According to ML-r²SCAN, MgRb3H5 (I4/mcm) has an elastic constant (C13) of 6 GPa. At the ML-r²SCAN level, CaLa2Y (P21/m) shows an elastic constant (C13) of 12 GPa. According to ML-r²SCAN, Ra4Nb2WO12 (R3m) has an elastic constant (C13) of 58 GPa. At the ML-r²SCAN level, SnGa3Ba4 (Pmm2) shows an elastic constant (C13) of 15 GPa. At the ML-r²SCAN level, ReY3B7 (Cmcm) shows an elastic constant (C13) of 90 GPa. According to ML-r²SCAN, Ba5Sr10Hf3As6 (Immm) has an elastic constant (C13) of 14 GPa. According to ML-r²SCAN, Sr2Zn3In2Si2Rh (C2) has an elastic constant (C13) of 46 GPa. At the ML-r²SCAN level, Cu10ZnP4 (C2/m) shows an elastic constant (C13) of 93 GPa. According to ML-r2SCAN+rVV10, ZrCdAg2Te4 (I-4) has an elastic constant (C13) of 39 GPa. At the ML-r²SCAN level, La3GaC4 (C2/m) shows an elastic constant (C13) of 49 GPa. At the ML-r2SCAN+rVV10 level, CaH2Se2O6 (P-1) shows an elastic constant (C13) of 21 GPa. At the ML-r²SCAN level, Cd4Ca2Ba3Cs4Fr2O12 (P21) shows an elastic constant (C13) of 31 GPa. According to ML-r2SCAN+U, Mg14Sc2V3CoO22 (P4/mmm) has an elastic constant (C13) of 103 GPa. According to ML-r²SCAN, Hf2Ni2InGa (R3) has an elastic constant (C13) of 90 GPa. At the ML-r²SCAN level, Al2BaGeP (I4mm) shows an elastic constant (C13) of 35 GPa. According to ML-r²SCAN, Ti2Sn3O10 (Cmm2) has an elastic constant (C13) of 155 GPa. According to ML-r²SCAN, Ta8W2Mn (C2/m) has an elastic constant (C13) of 160 GPa. At the ML-r²SCAN level, Co3CrAs4 (Pm) shows an elastic constant (C13) of 74 GPa. At the ML-r²SCAN level, TeHf4P5 (I4/mmm) shows an elastic constant (C13) of 48 GPa. At the ML-r²SCAN level, Mo3TiC4 (P-3m1) shows an elastic constant (C13) of 183 GPa. According to ML-r2SCAN+rVV10, FeSrBa4SbS8 (C2) has an elastic constant (C13) of 30 GPa. At the ML-r²SCAN level, Sr2Al2CoSi3Rh2 (P-1) shows an elastic constant (C13) of 41 GPa. According to ML-r2SCAN+rVV10, C13H13CuB3O3 (P21) has an elastic constant (C13) of 11 GPa. According to ML-r²SCAN, In5NiY3 (P1) has an elastic constant (C13) of 42 GPa. According to ML-r²SCAN, HfZrO5 (R-3c) has an elastic constant (C13) of 121 GPa. At the ML-r²SCAN level, Ga2Zn2Eu (Pm) shows an elastic constant (C13) of 42 GPa. According to ML-r²SCAN, Ga16O15 (R-3m) has an elastic constant (C13) of 56 GPa. According to ML-r²SCAN, ZnPdY (I4mm) has an elastic constant (C13) of 73 GPa. According to ML-r²SCAN, RuPtRhCa2 (Imm2) has an elastic constant (C13) of 67 GPa. According to ML-r²SCAN, ordered TaIn0.4Ga0.6 (P63/mmc) has an elastic constant (C13) of 84 GPa. According to ML-r²SCAN, Pd4Ni2Mg9Sr3 (P4/mmm) has an elastic constant (C13) of 39 GPa. At the ML-r²SCAN level, ordered FeSi0.5Sn1.5BiIr (I-4m2) shows an elastic constant (C13) of 68 GPa.